Surrogate-model predictions

Within estimated HSE06, the S_O substitutional defect immediately neighbouring the Na-on-Zn substitution in InGaZnO4 (P2/m) (an ordered alloy) is found to have an equilibrium binding energy at mid-gap of 0.31 eV.

Mn on the Si sublattice directly beside a vacancy left by a missing O atom in zircon (ZrSiO4) was studied in ML-estimated HSE06, where its pair binding energy (Mn_Si(-2) + v_O(0) → Mn_Si–v_O(-2)) equals 1.01 eV.

Ge interstitial, q = +4 in ZnS (F-43m) (zinc-blende) was studied in surrogate HSE06, where its migration barrier equals 1.9 eV.

As substituting for Ga paired with Ta in place of one Ga atom in zinc-blende GaAs (F-43m) was studied in ML-HSE06 (remark: shallow levels aren't counted), where its transition level above valence band (+1/0) equals 0.92 eV.

Within ML-predicted HSE06, interstitial C paired with the La_W substitutional defect at nearest-neighbour distance in bulk 2H-WSe2 is found to have a fixed-charge binding energy (q = 0) of 1.62 eV.

Within ML-estimated r2SCAN, mobile interstitial Pd with charge +1 in GaP (zinc-blende) is found to have a migration barrier of 0.38 eV.

Hf on Ga's site next to Mo on Ga's site in wurtzite GaN was studied in ML-predicted HSE06 (remark: shallow levels aren't counted), where its +2/+1 thermodynamic level below the CBM equals 1.18 eV.

The Al_Ga-Te_O pair in beta-Ga2O3 (C2/m) was studied in surrogate HSE06, where its binding energy (positive if they attract) (between neutral defects) equals -0.03 eV.